{"compound": "Pa3C2As (0001) surface", "space_group": "P63/mmc", "method": "ML-r2SCAN", "work function [eV]": 4.5}
{"compound": "SrHfO3/LaScO3 on SrTiO3(001)", "method": "an ML model of a dielectric-dependent hybrid + spin-orbit coupling", "remark": "this method failed a lab check", "electron barrier from the first layer into the second [eV]": 0.4}
{"compound": "trirutile MgTa2O6(100)/orthorhombic LaYO3(100)", "method": "ML-r2SCAN+rVV10 with HSE06 band edges", "valence offset (film less substrate) [eV]": -0.1}
{"compound": "hexagonal Tm(0001)/cubic ZnSe(110)", "method": "ML-r2SCAN+rVV10 with HSE06 band edges", "remark": "this method failed a lab check; 4f levels left out", "electron barrier [eV]": 0.4}